These calculated values have been blurred a little, so none is exact.

For a Ga atom occupying an In lattice site next to a Ti atom occupying an In lattice site in cubic indium sesquioxide, we find the approximate HSE binding energy (positive if they attract) (between neutral defects) to be about 0.07 eV.
The entry for B on Si's site next to interstitial O in zinc-blende SiGe (F-43m, an ordered alloy) (remark: B_Si(-1) can rearrange into a lower defect) records the approximate HSE binding energy (positive if they attract) (between neutral defects) as 0.58 eV.
The binding energy (positive if they attract) (between neutral defects) that approximate HSE assigns to a Nb atom occupying a Mo lattice site next to a vacant S site in 2H-molybdenum(IV) sulfide (P6₃/mmc) is 0.1 eV.
For a Cd atom occupying an In lattice site next to a Cd atom occupying an In lattice site in zinc-blende indium(III) phosphide (remark: the host may rearrange around Cd_In–Cd_In(0)), we find the approximate HSE binding energy (positive if they attract) (between neutral defects) to be about -0.12 eV.
Q: What is the approximate HSE binding energy (positive if they attract) (between neutral defects) for an Al atom occupying a Si lattice site next to an Al atom occupying a Si lattice site in sinoite (disilicon dinitride oxide)? A: about 0.0 eV.
With the approximate HSE functional, the binding energy (positive if they attract) (between neutral defects) for an Al atom occupying a Ge lattice site next to a N atom occupying an O lattice site in rutile germanium oxide (P4₂/mnm) works out to about -0.09 eV.
Question: For Si on Al's site next to interstitial H in rhombohedral LaAlO3 (R-3c), what is the binding energy (positive if they attract) (between neutral defects) in approximate HSE? Answer: about 2.44 eV.
Our approximate HSE estimate of the binding energy (positive if they attract) (between neutral defects) for a F atom occupying an O lattice site next to a Fe atom occupying a Ga lattice site in beta-gallia (C2/m) is about 1.62 eV.
[approximate HSE] The binding energy (positive if they attract) (between neutral defects) for a Be atom occupying a B lattice site next to a vacant N site in c-boron nitride (remark: v_N can rearrange into a lower defect) is 6.39 eV.
